compound & space group & theory & effective LO phonon energy ħω_LO [meV] \\
\hline
YbMgPdH$_4$ & P2$_1$3 & ML-r2SCAN & 32.9 \\
Ca$_3$SnS$_4$ & P4/mmm & ML-r2SCAN+rVV10 and r2SCAN & 27.8 \\
Sr$_2$NCl & R$\bar{3}$ & ML-r2SCAN+rVV10 and r2SCAN & 46.0 \\
MgGaPS & R3m & ML-r2SCAN & 48.6 \\
Ca$_6$Bi$_2$S$_9$ & P$\bar{3}$m1 & ML-r2SCAN+rVV10 and r2SCAN & 33.0 \\
LaNb3Se6 & P63/mcm & ML-r2SCAN & 19.7 \\
Ca$_3$MgFe$_4$S$_{10}$ & Pca2$_1$ & ML-r2SCAN & 31.3 \\
SnBrCl & Pnma & ML-r2SCAN+rVV10 and r2SCAN & 20.2 \\
Ca$_3$SnSe$_4$ & P4/mmm & ML-r2SCAN+rVV10 and r2SCAN & 19.2 \\
MgZnS2 & I-42d & ML-r2SCAN & 46.9 \\
AgCuAl$_2$Te$_4$ & I$\bar{4}$ & ML-r2SCAN+rVV10 and r2SCAN & 32.4 \\
Ca(OH)I & Pbca & ML-r2SCAN+rVV10 and r2SCAN & 33.0 \\
NaC3O3N3H3Cl & P63/mmc & ML-r2SCAN & 50.1 \\
LiBiTeWO$_8$ & R$\bar{3}$m & ML-r2SCAN & 57.7 \\
ordered KLiThBr$_{4.5}$Cl$_{1.5}$ & P$\bar{3}$1c & ML-r2SCAN+rVV10 and r2SCAN & 23.0 \\
SrMgCl$_4$ & Pnna & ML-r2SCAN+rVV10 and r2SCAN & 26.9 \\
Ba$_2$GeOF$_6$ & Cc & ML-r2SCAN & 41.2 \\
SrNa$_6$F$_8$ & R$\bar{3}$ & ML-r2SCAN & 45.1 \\
MgSc$_2$Si$_2$Se$_7$ & P2$_1$/c & ML-r2SCAN & 31.3 \\
Ca$_6$HfS$_8$ & Fm$\bar{3}$m & ML-r2SCAN & 41.0 \\
BiB$_3$S$_6$ & Pca2$_1$ & ML-r2SCAN & 22.3 \\
Ba$_2$NI & R$\bar{3}$m & ML-r2SCAN+rVV10 and r2SCAN & 33.4 \\
BeIn$_2$SeS$_3$ & P1 & ML-r2SCAN+rVV10 and r2SCAN & 34.7 \\
LiCl & Fm$\bar{3}$m & ML-r2SCAN+rVV10 and r2SCAN & 51.2 \\
KNaPo & Pnma & ML-r2SCAN+rVV10 and r2SCAN & 16.4 \\
Ca3AgO6 & P-1 & ML-r2SCAN & 52.4 \\
BaSr3Li6Ca2P6 & R3m & ML-r2SCAN+rVV10 and r2SCAN & 33.5 \\
BaYb$_2$Ti$_3$O$_{10}$ & Cmcm & ML-r2SCAN & 65.1 \\
ZrSrSe3 & Pnma & ML-r2SCAN+rVV10 and r2SCAN & 24.4 \\
ScCrN3 & R3c & ML-r2SCAN & 74.1 \\
Y3CuO6 & P-1 & ML-r2SCAN & 58.1 \\
InGeO$_3$ & P$\bar{3}$1m & ML-r2SCAN & 65.1 \\